Within ML-r²SCAN, Zr$_4$Al$_{10}$In$_2$Ga$_5$ (P6/mmm) is found to have a plasma frequency ω$_p$ of 4.1 eV.
Within ML-r²SCAN, NbCuAuZn (P4mm) is found to have a plasma frequency ω$_p$ of 6.3 eV.
Within ML-r²SCAN+rVV10, from the Fermi surface, TiSi2Ni2SnTe4N4 (Imma) is found to have a directionally averaged Drude plasma energy of 1.9 eV.
Nb$_2$Ru$_3$In$_3$ (Pmmm) was studied in ML-r²SCAN, where its plasma frequency ω$_p$ equals 3.1 eV.
Within ML-r²SCAN, TaPd$_2$Mg (P$\bar{6}$m2) is found to have a plasma frequency ω$_p$ of 5.4 eV.
AlIn$_3$Ge$_3$Rh$_3$ (R3m) was studied in ML-r²SCAN, where its plasma frequency ω$_p$ equals 4.4 eV.
La2Ir2Ga2B (P1) was studied in ML-r²SCAN, where its plasma frequency ω$_p$ equals 2.6 eV.
Ti$_2$NbC$_2$ (R3) was studied in ML-r²SCAN, where its plasma frequency ω$_p$ equals 3.2 eV.
HfZr2Rh (Cmcm) was studied in ML-r²SCAN, where its plasma frequency ω$_p$ equals 3.2 eV.
GdPdZn (P$\bar{6}$2m) was studied in ML-r²SCAN, where its plasma frequency ω$_p$ equals 3.5 eV.
Lu$_2$Zn$_6$Ni$_3$ (P4/m) was studied in ML-r²SCAN, where its plasma frequency ω$_p$ equals 4.1 eV.
Within ML-r²SCAN, MgPtSe (F-43m) is found to have a plasma frequency ω$_p$ of 2.2 eV.
BaNb$_8$Zn$_4$ (I4/mmm) was studied in ML-r²SCAN, where its plasma frequency ω$_p$ equals 3.5 eV.
Within ML-r²SCAN, Ca$_6$AgZn$_2$ (Immm) is found to have a plasma frequency ω$_p$ of 2.6 eV.
Within ML-r²SCAN, Sr$_3$Hf$_3$Os$_4$Ir$_2$ (P$\bar{3}$m1) is found to have an unscreened plasma frequency ω$_p$ from the r²SCAN functional of 3.8 eV.
Y4Sn7Si6 (C2/m) was studied in ML-r²SCAN, where its plasma frequency ω$_p$ equals 3.7 eV.